Estimated by a model fitted to DFT

Compound; Functional; Remark; W_sep [J/m2]
Ta (110) with a CuAu (001) overlayer; surrogate r2SCAN+rVV10; -; 4.06
Fm-3m NbC(100) on R3m MoS2(0001); surrogate r2SCAN+rVV10; this method failed a lab check: work of separation; 0.7
Ca2Si (001) with an Ag (100) overlayer; surrogate r2SCAN+rVV10; this method failed a lab check: work of separation; 1.5
R-3c Ti2O3(11-20) on P63/mmc Tl(0001); surrogate r2SCAN+rVV10; -; 0.51
MgS (100) with a HfSi2 (021) overlayer; surrogate r2SCAN+rVV10; this method failed a lab check: work of separation; 0.4
CaF2 (110) with a BeO (11-20) overlayer; surrogate r2SCAN+rVV10; -; 0.68
Ag (001)/Mo2C (101) interface; surrogate r2SCAN+rVV10; this method has passed no lab check, and failed one on pairs that react; 2.53
Cu3NbSe4 (100) with a CoAsS (010) overlayer; surrogate r2SCAN+rVV10; -; 0.87
TmNiSb (110) with a fcc Co (100) overlayer; surrogate r2SCAN+rVV10; this method failed a lab check: work of separation; 2.98
LaTaO4 (001) with a c-BN (110) overlayer; surrogate r2SCAN+rVV10; -; 0.73
AlAs (110) with a Bi2Al4O9 (001) overlayer; surrogate r2SCAN+rVV10; -; 0.47
NdB3O6 (10-1) with a Co2MnGe (100) overlayer; surrogate r2SCAN+rVV10; this method failed a lab check: work of separation; 1.05